Machine-learning estimates, not calculations

With ML-estimated r2SCAN+rVV10, we obtain for LaCuOSe(101) (P4/nmm) with a CaAg(010) (Cmcm) overlayer (remark: this method failed a lab check: work of separation) a work of separation of 1.36 J/m².
With ML-estimated r2SCAN+rVV10, we obtain for Ru5Si3(010) (Pbam) with a Pd(100) (Fm-3m) overlayer a work of separation of 4 J/m².
With ML-estimated r2SCAN+rVV10, we obtain for YNiSb(110) (F-43m) with a NiF2(110) (P42/mnm) overlayer a work of separation of 1.55 J/m².
Calculations on ZnIn2Se4(100) (I-4) with a ZrAl3(001) (I4/mmm) overlayer with ML-estimated r2SCAN+rVV10 (remark: this method failed a lab check: work of separation) yield a work of separation of 1.09 J/m².
Calculations on SiSe2(100) (Ibam) with a NiAl(110) (Pm-3m) overlayer with ML-estimated r2SCAN+rVV10 (remark: this method failed a lab check: work of separation) yield a work of separation of 0.28 J/m².
With ML-estimated r2SCAN+rVV10, we obtain for Fd-3m Ti2C(111) on F-43m InAs(110) (remark: this method failed a lab check: work of separation) a work of separation of 2.81 J/m².
Calculations on Y2Ti2O7(110) (Fd-3m) with a Rb2TeCl6(110) (Fm-3m) overlayer with ML-estimated r2SCAN+rVV10 yield a work of separation of 0.53 J/m².
With ML-estimated r2SCAN+rVV10, we obtain for Nb3B4(001) (Immm) with a PtIn2(111) (Fm-3m) overlayer a work of separation of 2.7 J/m².
Calculations on Fm-3m Ca(111) on P6/mmm LaZn5(10-10) with ML-estimated r2SCAN+rVV10 yield a work of separation of 1.81 J/m².
Calculations on P21/m HfS3(001) on P4mm BaTiO3(110) with ML-estimated r2SCAN+rVV10 yield a work of separation of 0.33 J/m².
With ML-estimated r2SCAN+rVV10, we obtain for Pt(111) (Fm-3m) with a WP2(111) (Cmc21) overlayer a work of separation of 3.56 J/m².
With ML-estimated r2SCAN+rVV10, we obtain for La(111) (Fm-3m) with a TbTe(100) (Fm-3m) overlayer a work of separation of 1.33 J/m².
With ML-estimated r2SCAN+rVV10, we obtain for NdAlO3(0001) (R-3c) with a Ge2ON2(010) (Cmc21) overlayer a work of separation of 2.26 J/m².
With ML-estimated r2SCAN+rVV10, we obtain for AgGaTe2(101) (I-42d) with a NdCd(100) (Pm-3m) overlayer (remark: this method failed a lab check: work of separation) a work of separation of 2.17 J/m².
Calculations on ZnIn2Se4(100) (I-4) with a Ti3InN(100) (Pm-3m) overlayer with ML-estimated r2SCAN+rVV10 (remark: this method failed a lab check: work of separation) yield a work of separation of 1.91 J/m².
With ML-estimated r2SCAN+rVV10, we obtain for Ba2Nb5O9(001) (P4/mmm) with a TaNi3(001) (Pmmn) overlayer a work of separation of 2.01 J/m².